Properties predicted by machine learning (not calculations)

| compound | symmetry | case | functional | remark | result |
|---|---|---|---|---|---|
| amorphous Ta48Zn28La24 oxide | - | - | ML-r²SCAN+rVV10 | a learned potential made the glass | elastic modulus 91 GPa |
| hexagonal NbN(10-10)/cubic ZnS(110) interface | - | - | ML-r²SCAN+rVV10 with HSE06 band edges | this method failed a lab check | n-type SBH 2.16 eV |
| copper aluminate | C2/c, #15 | (20-1) surface plane | ML-r²SCAN+U | - | specific surface energy 1.42 J/m2 |
| Ca2Bi2Te2S3 | P-3m1, #164 | (0001) surface plane | an ML model of the study of adsorption in HSE06+D4 (starting from r²SCAN's structures) | - | adsorption energy E_ads of OH calculated using HSE06 with the D4 dispersion correction 1.73 eV |
| YCr2Se4 | C2/c | (11-1) surface, from the bulk band edges | ML-r²SCAN+rVV10 | - | VBM depth below vacuum 5.08 eV |
| non-crystalline Al0.82Ta0.11Si0.07O1.65 | - | - | an ML model of a learned potential | - | density ρ 3.66 g/cc |
| NbIn | R-3m, #166 | - | ML-DFT-r2SCAN | - | predicted bandgap 0.00 eV |
| K2AuP2 | Cmcm, #63 | - | ML-r²SCAN and r²SCAN+rVV10 | - | low-frequency dielectric constant 10.2 |
| body-centered tetragonal In(101) on top of cubic SrO(100) | - | - | ML-r²SCAN+rVV10 | this method failed a lab check | work of separation W_sep 0.66 J/m2 |
| non-crystalline Hf0.44La0.4Ba0.16O1.64 | - | - | ML-r²SCAN+rVV10 | a learned potential made the glass | formation energy E_f -3.67 eV atom⁻¹ |
| Re in the Cu matrix (T = 750 K) | - | - | ML-DFT-r2SCAN | - | grain boundary segregation free energy -0.26 eV |
| InSe monolayer supported on RuAl(110) | - | - | ML-r²SCAN+rVV10 with HSE06 band edges | this method failed a lab check | n-type SBH 0.84 eV |